# Output of a DFT surrogate for materials that may not exist

Calculations on BaOsF6 [R-3] with ML-r2SCAN yield an electron effective mass of 28 m_e.

Calculations on R-3c Al2O3(0001) deposited on Fm-3m BaO(100) with ML-r2SCAN+rVV10 with HSE06 band edges yield a valence offset (film less substrate) of -2.13 eV.

Calculations on crystalline TaAlC2 in contact with a-HfSiO4 with ML-r2SCAN (remark: a learned potential made the glass) yield a unrelaxed work of separation of 1.37 J/m².

With ML-HSE06 + spin-orbit coupling, we obtain for the InAs/AlxGa1−xAs (x = 0.375) heterojunction grown on In0.875Al0.125As(001) (remark: this method failed a lab check) a hole barrier from the first layer into the second of -0.05 eV.

With ML-r2SCAN+rVV10 with HSE06 band edges, we obtain for F-43m SiC(110) deposited on Pnma GdGaO3(001), coincidence cell 3 (remark: 4f levels left out) a valence offset (film less substrate) of 2.80 eV.

Calculations on the (001) surface of tetragonal MgSc2O4 [P4122, tetragonal] with ML-r2SCAN yield a surface energy of 1.45 J/m2.

With ML-HSE06, we obtain for rhombohedral Be3BN3 [R3m, rhombohedral] an estimated band gap of 4.52 eV.

With ML-r2SCAN, we obtain for tetragonal Ti2WPb [P4/nmm, tetragonal] an estimated band gap of 0.00 eV.

With ML-r2SCAN+rVV10, we obtain for a-Si0.83Zr0.17O0.878N0.748 (remark: a learned potential made the glass) a density of 3.21 g/cm³.

With ML-PBEsol, we obtain for hexagonal Mg2Nb4Mo3N5 [P-62m, hexagonal] a bulk modulus of 248 GPa.

Calculations on the (0001) surface of Cs2SnF6 [P-3m1] (from the bulk band edges) with ML-r2SCAN yield an ionization potential of 8.43 eV.

With ML-r2SCAN, we obtain for monoclinic BAs3N6 [C2/m, monoclinic] a formation energy of 0.11 eV/atom.